* cubic Pd1 W3 (100) (#223): ML-RPBE RPBE ΔE_ads(*H) -0.64 eV
* ZrTi2C3 (P-3m1), (01-12) surface: an ML model of the study of adsorption in HSE06+D4 (starting from r2SCAN's structures) HSE06+D4 adsorption energy of nitrogen -0.47 eV
* orthorhombic Be2 Fe1 Ge3 (001) (#65): ML-RPBE RPBE ΔE_ads(*H) -0.30 eV
* hexagonal Hg2 K1 Rh3 (0001) (#191): an ML model of the study of adsorption in HSE06+D4 (starting from r2SCAN's structures) HSE06+D4 adsorption energy of hydrogen -0.94 eV
* orthorhombic Pt2 S1 Zr1 (130) (#63): ML-RPBE RPBE ΔE_ads(*H) -0.32 eV
* cubic Mo3 Si1 (100) (#223): ML-BEEF-vdW, on RPBE's structures H adsorption energy (BEEF-vdW) -0.75 eV
* hexagonal Cl1 Ni1 Sb1 (112̄1) (#189): ML-r²SCAN DFT-r2SCAN H₂O adsorption energy -0.53 eV
* FePd6AlB (P4/n), (001) surface: an ML model of the study of adsorption in HSE06 (starting from r2SCAN's structures) Ead of H using HSE06 -0.39 eV
* hexagonal C1 Sn1 Ti1 V1 (101̄0) (#186): ML-r²SCAN H adsorption energy (r2SCAN) -0.19 eV
* hexagonal Al1 B2 (0001) (#191): ML-RPBE RPBE ΔE_ads(*S) -1.47 eV
* monoclinic Mg1 N5 Th5 (010) (#12): ML-RPBE CO adsorption energy using the revised PBE functional of Hammer, Hansen and Nørskov -2.01 eV
* Cu4PdSn (Immm), (011) surface: an ML model of the study of adsorption in HSE06+D4 (starting from r2SCAN's structures) HSE06-D4 adsorption energy of OH -0.02 eV